{"formula": "non-crystalline Te-In-Se (24 at.% In and 4 at.% Se, balance Te)", "xc": "ML-r2SCAN+rVV10", "remark": "a learned potential made the glass", "material density [g/cm3]": 5.75}
{"formula": "BiAlO3", "sg": "R3c, rhombohedral", "case": "Zn_Al center", "xc": "an ML model of the study of a defect (r2SCAN, against HSE06's band edges, with one trapped carrier's self-interaction removed)", "remark": "further charges may be stable", "formation energy of the defect with the Fermi level at mid-gap, under growth conditions that favour it [eV]": 0.20}
{"formula": "FeAs2O4", "sg": "P42/mbc, tetragonal", "case": "N_O center", "xc": "ML-r2SCAN with HSE06 band edges", "remark": "further charges may be stable", "(+/0) CTL above the VBM [eV]": 0.24}
{"formula": "NiTiMoO6", "sg": "C2/c, monoclinic", "xc": "ML-HSE06", "estimated bandgap energy [eV]": 3.25}